Within ML-r2SCAN+rVV10, Al0.6Si0.36Y0.04O0.672N0.672 glass (remark: a learned potential made the glass) is found to have a mean coordination of the cations of 4.27. 50ZnO-32ZrO2-18WO3 glass (mol%) was studied in ML-r2SCAN+rVV10 (remark: a learned potential made the glass), where its mean coordination of the cations equals 5.19. Within ML-r2SCAN+rVV10, 74.7SiO2-20.5Ta2O5-4.8WO3 glass (mol%) (remark: a learned potential made the glass) is found to have a mean coordination of the cations of 4.49. Si0.63Ca0.37O1.511N0.08 glass was studied in ML-r2SCAN+rVV10 (remark: a learned potential made the glass), where its mean coordination of the cations equals 4.76.